ML estimates for possibly hypothetical materials

PdSn2 [Pnnm, orthorhombic]; ML-DFT-r2SCAN; lowest plasma frequency ωp 4.54 eV
Al21Rh4 [Cmce, orthorhombic]; ML-DFT-r2SCAN; lowest plasma frequency ωp 2.19 eV
S2Ni9Bi [P4/mmm]; ML-DFT-r2SCAN; lowest plasma frequency ωp 1.95 eV
BaNi2Pt2WZn6 [P4/mmm, tetragonal]; ML-DFT-r2SCAN; lowest plasma frequency ωp 2.33 eV
Sb5C4O [Immm]; ML-DFT-r2SCAN; lowest plasma frequency ωp 1.35 eV
AlCu3F12Fr2 [R-3m, rhombohedral]; ML-DFT-r2SCAN; lowest plasma frequency ωp 0.12 eV
Ca3In2Si4 [Cmmm, orthorhombic]; ML-DFT-r2SCAN; lowest plasma frequency ωp 2.08 eV
Y24Mg6CdAg3Au4 [C2/m]; ML-DFT-r2SCAN; lowest plasma frequency ωp 1.21 eV
CrRh5Sc6 [Immm, orthorhombic]; ML-DFT-r2SCAN; lowest plasma frequency ωp 3.04 eV
LaRuY3 [P-1, triclinic]; ML-DFT-r2SCAN; lowest plasma frequency ωp 1.62 eV
Hf4Ir3Mn [I4/mmm, tetragonal]; ML-DFT-r2SCAN; lowest plasma frequency ωp 3.52 eV
CaHfRu2Zn2 [C2, monoclinic]; ML-DFT-r2SCAN; lowest plasma frequency ωp 1.86 eV
LaPd8P2 [C2/m]; ML-DFT-r2SCAN; lowest plasma frequency ωp 2.86 eV
Al2Ca5N4 [Cmce, orthorhombic]; ML-DFT-r2SCAN; lowest plasma frequency ωp 0.50 eV
CaFe2Sb9 [P6/mmm]; ML-DFT-r2SCAN; lowest plasma frequency ωp 1.52 eV
Er2Pd9ScSi2Zn [P4/mbm, tetragonal]; ML-DFT-r2SCAN; lowest plasma frequency ωp 2.76 eV
Ag6BaSn6 [Immm, orthorhombic]; ML-DFT-r2SCAN; lowest plasma frequency ωp 4.12 eV
GeRu4Sc4Si3 [P-1, triclinic]; ML-DFT-r2SCAN; lowest plasma frequency ωp 1.30 eV
Ag5Al5Ba2 [Amm2, orthorhombic]; ML-DFT-r2SCAN; lowest plasma frequency ωp 2.53 eV
CoPd4Ta [C2/m, monoclinic]; ML-DFT-r2SCAN; lowest plasma frequency ωp 3.14 eV
Si2Ta2Th [I4/mmm, tetragonal]; ML-DFT-r2SCAN; lowest plasma frequency ωp 3.09 eV
Ag3In13 [P-6m2, hexagonal]; ML-DFT-r2SCAN; lowest plasma frequency ωp 6.94 eV
Ba3CrSb2O9 [P-3m1]; ML-r2SCAN+U; lowest plasma frequency ωp 1.26 eV
PdRh2Ru [R-3m, rhombohedral]; ML-DFT-r2SCAN; lowest plasma frequency ωp 5.98 eV
Cu3Sr2 [P4/mbm, tetragonal]; ML-DFT-r2SCAN; lowest plasma frequency ωp 3.31 eV
BaCu2Ga [P63/mmc, hexagonal]; ML-DFT-r2SCAN; lowest plasma frequency ωp 2.25 eV
NiRh2Ti [Pmmn, orthorhombic]; ML-DFT-r2SCAN; lowest plasma frequency ωp 3.36 eV
As2CrLa2O2Zn [P-4m2, tetragonal]; ML-DFT-r2SCAN; lowest plasma frequency ωp 0.50 eV
Sn5Ti2Zn [Ibam, orthorhombic]; ML-DFT-r2SCAN; lowest plasma frequency ωp 2.75 eV
La2Ni9Ti [C2/m, monoclinic]; ML-DFT-r2SCAN; lowest plasma frequency ωp 2.14 eV
Ti4VZn3 [P4/mmm, tetragonal]; ML-DFT-r2SCAN; lowest plasma frequency ωp 1.15 eV
Ga2Ge2Zn [P-6m2, hexagonal]; ML-DFT-r2SCAN; lowest plasma frequency ωp 3.22 eV